Machine-learning estimates, not calculations

{"compound": "R-3m Ba3As2O8(01-12) on Cmce BaSiN2(010)", "method": "ML-estimated r2SCAN+rVV10", "interface separation energy [J/m²]": 0.8}
{"compound": "BaHfN2(001) [P4/nmm] with a manganese bismuth (10-10) [P6_3/mmc] overlayer", "method": "ML-estimated r2SCAN+rVV10", "remark": "this method failed a lab check: work of separation", "interface separation energy [J/m²]": 0.6}
{"compound": "P63/mmc Tb(0001) on R-3m Sr3V2O8(0001)", "method": "ML-estimated r2SCAN+rVV10", "remark": "this method failed a lab check: work of separation", "interface separation energy [J/m²]": 1.2}
{"compound": "Ba5Nb4O15(0001) [P-3m1] with a Ta5N6(0001) [P6_3/mcm] overlayer", "method": "ML-estimated r2SCAN+rVV10", "remark": "this method failed a lab check: work of separation", "interface separation energy [J/m²]": 2.4}
{"compound": "potassium(110) [Im-3m] with a zirconium dodecaboride (110) [Fm-3m] overlayer", "method": "ML-estimated r2SCAN+rVV10", "interface separation energy [J/m²]": 1.4}
{"compound": "antimony trisulfide (100) [Pnma] with a cobalt(100) [Fm-3m] overlayer", "method": "ML-estimated r2SCAN+rVV10", "remark": "this method failed a lab check: work of separation", "interface separation energy [J/m²]": 2.2}
{"compound": "carbon(100) [Fd-3m] with a lithium triborate (100) [Pna2_1] overlayer", "method": "ML-estimated r2SCAN+rVV10", "interface separation energy [J/m²]": 1}
{"compound": "zinc blende-type boron nitride (110) with a niobium(110) overlayer", "method": "ML-estimated r2SCAN+rVV10", "remark": "this method failed its lab check", "work of interfacial separation per unit area [J/m²]": 2.7}